Estimates, from a fitted model

# ML-estimated Young's modulus [gigapascals]; ML-estimated heat of formation [eV atom⁻¹]; ML-estimated bulk modulus [GPa]; ML-estimated thermal conductivity λ [W m⁻¹ K⁻¹]; ML-estimated highest optical phonon frequency [THz]
Er₀.₆₄₇Ce₀.₀₂Yb₀.₆₆₇Lu₀.₆₆₇Si₂O₇: 192 -3.5 153 4.2 32.0
Sr₀.₉₅Ba₀.₀₅AuF₅: 36.7 -2.4 32.4 1.1 17.4
Hf₅Si₃Ge₃MoC₆: 272 -0.53 174 18 21.3
Ti0.28Ta0.69V0.03C0.75Ge0.25: 335 -0.71 228 19 21.3
Y₅Li₅Ni₁₂Mn₄Si₆: 134 -0.53 108 11 12.4
Ti₁.₀₁₈₈Al₁.₄₆₇₄Co₀.₄₈₉₁Ge₀.₀₂₄₉: 199 -0.51 127 16 12.3
Nb0.02Ta0.98C0.994: 512 -0.75 345 56 17.9
Ti₇PN₈: 348 -1.5 240 8 21.1
Mn6Cu16Si7: 184 -0.15 136 17 10.6
PrB₄.₁₀₉Ga₁.₇₆₁: 208 -0.46 139 32 28.6
Cd₀.₉₉Bi₀.₀₁O: 125 -1.3 148 6.8 9.26
Ti₆CoSiC₄: 322 -0.9 188 11 19.8
NdHoO₃: 186 -3.8 152 2.2 18.2
CrSb₀.₀₃Ga₁.₉₇: 124 -0.14 90 9 7.69
Ni4BiGe5: 139 -0.23 120 25 8.23
Cd₃TeO₆ (tricadmium tellurate) [R3̄, No. 148]: 114 -1.4 137 3.9 21.2